Surrogate-model predictions

cadmium telluride (110) (F$\bar{4}$3m) covered by barium bromide (100) (Pnma) / surrogate r²SCAN+rVV10 / ideal work of separation (W$_{sep}$): 0.37 J/m^2
CdZnTe$_2$(001) (P$\bar{4}$m2) [zincblende (100)] covered by strontium titanate (100) (Pm$\bar{3}$m) / surrogate r²SCAN+rVV10 / ideal work of separation (W$_{sep}$): 0.66 J/m^2
Mo$_3$Ge(100) (Pm$\bar{3}$n) covered by Pd$_7$Se$_2$(001) (P2$_1$/c) / surrogate r²SCAN+rVV10 / ideal work of separation (W$_{sep}$): 3.97 J/m^2
PdCoO$_2$(01$\bar{1}$2) (R$\bar{3}$m) covered by nickel(111) (Fm$\bar{3}$m) / surrogate r²SCAN+rVV10 / ideal work of separation (W$_{sep}$): 2.65 J/m^2
bismuth oxychloride (001) (matlockite type)/platinum(111) interface / surrogate r²SCAN+rVV10 (remark: this method failed a lab check: a work of adhesion's change between two substrates) / separation work: 0.47 J/m^2
dysprosium dihydride (111) (Fm$\bar{3}$m) covered by LaPt$_2$(110) (Fd$\bar{3}$m) / surrogate r²SCAN+rVV10 / ideal work of separation (W$_{sep}$): 2.11 J/m^2
lead(110) (Fm$\bar{3}$m) covered by nickel antimonide (0001) (P6$_3$/mmc) / surrogate r²SCAN+rVV10 / ideal work of separation (W$_{sep}$): 2.28 J/m^2
F-43m GaAs(110) on P63/mmc Zr2N2S(0001) / surrogate r²SCAN+rVV10 / ideal work of separation (W$_{sep}$): 0.57 J/m^2
tantalum hemicarbide (01$\bar{1}$1) (P$\bar{3}$m1) covered by CaAg(001) (Cmcm) / surrogate r²SCAN+rVV10 / ideal work of separation (W$_{sep}$): 2.24 J/m^2
molybdenum disilicide (101) (I4/mmm) covered by iron rhodium (100) (Pm$\bar{3}$m) / surrogate r²SCAN+rVV10 / ideal work of separation (W$_{sep}$): 3.98 J/m^2
lead metaantimonate (11$\bar{2}$0) (P$\bar{3}$1m) covered by rhenium(0001) (P6$_3$/mmc) / surrogate r²SCAN+rVV10 (remark: this method failed a lab check: work of separation) / ideal work of separation (W$_{sep}$): 2.83 J/m^2
I4/mmm In(001) on Amm2 BaTiO3(010) / surrogate r²SCAN+rVV10 (remark: this method failed a lab check: work of separation) / ideal work of separation (W$_{sep}$): 0.64 J/m^2
AlInAs$_2$(112) (P$\bar{4}$m2) [zincblende (110)] covered by Nb$_3$Se$_4$(10$\bar{1}$0) (P6$_3$/m) / surrogate r²SCAN+rVV10 (remark: this method failed a lab check: work of separation) / ideal work of separation (W$_{sep}$): 0.94 J/m^2
scandium niobate (110) (P2/c) covered by zinc telluride (110) (F$\bar{4}$3m) / surrogate r²SCAN+rVV10 / ideal work of separation (W$_{sep}$): 0.38 J/m^2
Pb(001) on Nb-ended Nb2AlC(0001) (211 MAX structure) / surrogate r²SCAN+rVV10 (remark: this method has passed no lab check, and failed one on pairs that react) / separation work: 2.57 J/m^2
PbTi$_3$O$_7$(001) (P2$_1$/m) covered by tantalum digermanide (10$\bar{1}$0) (P6$_2$22) / surrogate r²SCAN+rVV10 (remark: this method failed a lab check: work of separation) / ideal work of separation (W$_{sep}$): 1.86 J/m^2
dinickel germanide (100) (Pnma) covered by palladium(110) (Fm$\bar{3}$m) / surrogate r²SCAN+rVV10 / ideal work of separation (W$_{sep}$): 3.97 J/m^2
gallium arsenide (111)B (F$\bar{4}$3m) covered by lanthanum oxyfluoride (101) (P4/nmm) / surrogate r²SCAN+rVV10 / ideal work of separation (W$_{sep}$): 0.88 J/m^2
Pm-3m LuMg(100) on Pm-3m ZrRu(100) / surrogate r²SCAN+rVV10 / ideal work of separation (W$_{sep}$): 4.59 J/m^2
silica(101) (P4$_1$2$_1$2) covered by gallium fluoride (0001) (R$\bar{3}$c) / surrogate r²SCAN+rVV10 / ideal work of separation (W$_{sep}$): 2.63 J/m^2
HoNiSb(110) (F$\bar{4}$3m) covered by Co$_2$AlSi$_2$(01$\bar{1}$1) (P$\bar{3}$m1) / surrogate r²SCAN+rVV10 (remark: this method failed a lab check: work of separation) / ideal work of separation (W$_{sep}$): 2.23 J/m^2
SrMg$_2$Bi$_2$(10$\bar{1}$1) (P$\bar{3}$m1) covered by Zr$_5$Te$_4$(110) (I4/m) / surrogate r²SCAN+rVV10 (remark: this method failed a lab check: work of separation) / ideal work of separation (W$_{sep}$): 0.65 J/m^2
platinum digermanide (101) (Pnnm) covered by niobium nitride (100) (Fm$\bar{3}$m) / surrogate r²SCAN+rVV10 / ideal work of separation (W$_{sep}$): 1.99 J/m^2
Cu$_3$Al(100) (Pmmn) covered by SrMg(111) (Pm$\bar{3}$m) / surrogate r²SCAN+rVV10 / ideal work of separation (W$_{sep}$): 1.96 J/m^2
Ca$_2$Pt$_3$O$_8$(0001) (R$\bar{3}$m) covered by rubidium telluride (111) (Fm$\bar{3}$m) / surrogate r²SCAN+rVV10 / ideal work of separation (W$_{sep}$): 1.03 J/m^2
Fm-3m HfO2(111) on Pmmm KAuO2(001) / surrogate r²SCAN+rVV10 / ideal work of separation (W$_{sep}$): 0.35 J/m^2
P63/mmc CuAlO2(10-10) on I-42d MgGeAs2(110) / surrogate r²SCAN+rVV10 / ideal work of separation (W$_{sep}$): 0.61 J/m^2
zinc oxide (10$\bar{1}$0) (P6$_3$mc) covered by tantalum phosphide (001) (I4$_1$md) / surrogate r²SCAN+rVV10 (remark: this method failed a lab check: work of separation) / ideal work of separation (W$_{sep}$): 2.94 J/m^2
barium germanate (001) (P2$_1$2$_1$2$_1$) covered by zirconium silicon sulfide (001) (P4/nmm) / surrogate r²SCAN+rVV10 (remark: this method failed a lab check: work of separation) / ideal work of separation (W$_{sep}$): 0.49 J/m^2
potassium bismuth sulfide (10$\bar{1}$4) (R$\bar{3}$m) covered by tungsten(110) (Pm$\bar{3}$n) / surrogate r²SCAN+rVV10 (remark: this method failed a lab check: work of separation) / ideal work of separation (W$_{sep}$): 2.96 J/m^2
gallium(111) (Cmce) covered by PaAs$_2$(001) (P4/nmm) / surrogate r²SCAN+rVV10 / ideal work of separation (W$_{sep}$): 1.24 J/m^2
cesium dichloroiodide (01$\bar{1}$2) (R$\bar{3}$m) covered by gallium nitride (0001)B (P6$_3$mc) / surrogate r²SCAN+rVV10 / ideal work of separation (W$_{sep}$): 0.79 J/m^2